To the reader: each result here is what a machine-learned model estimates the named functional would give, not a calculation or measurement. Some random noise has been added.

Using ML-estimated HSE06, we find that the binding energy (separated minus paired, all defects neutral) for a complex of Pd occupying one Ge site and the Hf interstitial at nearest-neighbour separation in SiGe is 2.02 eV.
The ML-estimated HSE06 result for the total association energy (energy released when the vacancy and all dopants come together, all species neutral) of a vacant site bordered by one Te and two Sn in substitutional positions in silicon is 4.43 eV.
Next is Ba on the Si sublattice with the O_Ge substitutional defect as its nearest neighbour in SiGe (remark: all defects neutral), where ML-estimated HSE06 puts the defect-defect binding energy at about 3.85 eV.
If ML-estimated HSE06 is used for substitutional Zn in the first coordination shell of an interstitial B atom in silicon (remark: all defects neutral), the resulting defect-defect binding energy is 2.70 eV.
The neutral binding energy (referenced to the two isolated neutral defects, positive if pairing is favoured) obtained with ML-estimated HSE06 for the nearest-neighbour pair of C at an interstitial site and substitutional Ba on the Si site in Si (Fd-3m) is about 1.8 eV.
The table lists the ML-estimated HSE06 binding energy for a single Li atom replacing Si with interstitial Zn as its nearest neighbour in SiGe (F-43m) (remark: all defects neutral) as 3.79 eV.
If ML-estimated HSE06 is used for Cd occupying one Ge site with Mg at a site normally held by Ge as its nearest neighbour in SiGe, ordered as zinc blende (the real alloy is random), the resulting neutral-pair binding energy (positive when the pair is more stable than its separate neutral parts) is about 1.1 eV.
The full dissociation energy (cost of separating the cluster into a vacancy and individual dopants, all neutral) for the TeMg3V cluster in Si, according to ML-estimated HSE06, is 7.35 eV.
Applied to Nb at an interstitial site immediately neighbouring the Ru_Si substitutional defect in SiGe, ordered as zinc blende (the real alloy is random), ML-estimated HSE06 gives the binding energy (energy released when two neutral defects form a neutral pair) as 1.97 eV.
Q: What is the ML-estimated HSE06 neutral-pair binding energy (positive when the pair is more stable than its separate neutral parts) for interstitial S paired with one Nb atom in place of a host Ge atom at nearest-neighbour distance in SiGe, ordered as zinc blende (the real alloy is random)? A: 2.0 eV.
The ML-estimated HSE06 value of the capture energy (drop in energy on adding one neutral interstitial to the neutral cluster) for the complex formed when Na at an interstitial site joins a vacancy with three In on neighbouring lattice sites in Si is about 1.3 eV.
